Estimates only: a machine-learned model predicted what each named method would give, and no value below is a calculation or measurement. Some random noise has been added.

Surrogate r2SCAN meta-GGA puts the relaxed separation energy per unit area for Ti2N(111) coated with Ta(110), with Mg impurities at 6.2e14 cm⁻² at the boundary (remark: not checked against measurements) at 1.5 J m-2.
Turning to interstitial F at the plane of contact between PtGe (MnP type) and Si(111) (remark: an idealized interface), the surrogate r2SCAN meta-GGA segregation energy per atom (most stable interface position minus a position inside the semiconductor) amounts to -0.8 eV.
Checked the surrogate r2SCAN meta-GGA relaxed separation work (lower of the values for leaving the impurity on the film or on the substrate) for the Mo(110)/Sr-terminated SrHfO3(010) interface after the addition of F at a dose of 1.5e14 cm^-2 (remark: not checked against measurements) and got 0.88 J m-2.
For a vacancy decorated with four Bi on adjacent substitutional sites in diamond-cubic Ge (Fd-3m) after capturing the Zn interstitial, we find the surrogate HSE06 hybrid DFT interstitial binding energy (relative to the existing neutral cluster and a distant neutral interstitial, positive if bound) to be about 1.64 eV.
Note on the O_i-Cl_i associate in Si-I: pair binding energy for neutral defects (positive if bound) with surrogate HSE06 hybrid DFT is 0.8 eV.
Density functional theory with surrogate HSE06 hybrid DFT puts the association energy (neutral pair from neutral constituents, > 0 is attractive) for a substitutional Bi impurity at the Sc site next to a substitutional H impurity at the O site in cubic Sc<sub>2</sub>O<sub>3</sub> (Ia-3, cubic) at 3.38 eV.
